Rough figures, taken from calculations and perturbed at random

{"compound": "ZrO2", "system": "B_i with charge +3, tetragonal", "method": "approximate HSE06", "remark": "With this defect the whole of the smaller supercell can distort from the tetragonal structure, and fall in r2SCAN by 0.2 eV", "kinetic barrier to long-range diffusion (within the (0 0 1) plane) [eV]": 0.94}
{"compound": "monoclinic HfO2", "system": "Lu atom occupying a Hf site paired with a Sn_Hf substitution", "method": "approximate HSE06", "0/-1 thermodynamic level (from VBM) [eV]": 1.05}
{"compound": "β-Ga2O3", "system": "F_O substitutional defect as a nearest neighbour of the Li-on-Ga substitution", "method": "approximate HSE06", "complex binding energy, F_O(+1) + Li_Ga(-1) → F_O–Li_Ga(0) [eV]": 1.39}
{"compound": "4H-SiC", "space_group": "P63mc", "system": "carbon substituting for silicon beside substitutional carbon on the silicon sublattice", "method": "approximate HSE06", "+1/0 level relative to the VBM [eV]": 0.56}
{"compound": "alpha-quartz SiO2", "space_group": "P3221", "system": "complex of a N_O substitution and substitutional Zr on the Si sublattice", "method": "approximate HSE06", "binding energy (positive if they attract) (Fermi level at mid-gap) [eV]": -0.03}
{"compound": "HfZrO4", "space_group": "Pc", "system": "one Ta atom in place of a host Hf atom in the first coordination shell of a single Al atom replacing Hf, an ordered alloy", "method": "approximate HSE06", "neutral complex dissociation energy [eV]": 4.02}